# Surrogate-model predictions for known or invented materials

* Cd3Te2Se (Cc), H on Se's site, in the growth that favours it most: ML-r2SCAN+rVV10 with HSE06 band edges (remark: further charges may be stable) formation energy with Fermi level at valence band top (charge -1) 3.2 eV
* Ba2NPd3Si4 (P-4m2): ML-DFT-r2SCAN resistivity times mean free path along worst axis 50 ×10⁻¹⁶ Ω m²
* Y$_6$Ag$_5$Ge (Cmmm): ML-DFT-r2SCAN absorption of a small sphere in water (400 to 700 nm) 25 μm²/μm³
* Ba3Sn4 (P63/m): ML-DFT-r2SCAN electron mass (along c) 0.7 m_e